Estimates, from a fitted model

ML-estimated Debye θ [kelvin]
P63/mmc InGa3 184
DyRhZn 230
Cc ZnSiAsP 392
TiLa 193
LaAuAl 213
Lu3CoGe3 296
I4/mcm La3C4Br 315
Be2CO4 731
TiAlAgS4 293
Gd2RuAl4Ge2 329
Zn3Bi2 158
Ta5FeSb3 276
GdOs3P2 317
KOsS3 201
CaGa2Rh2 268
ZnGaGe 271
BaMg2As2 318
Ba2.67La0.08Sn0.92Sb2.33Se8 186
P4/mmm V5Ni3 443
BaAgSiS3 241
Br15Ni2Se15 128
V1.5Ru0.5 498
Y2Pt3Si5 355
Pnma CoBi0.1Sb0.9 336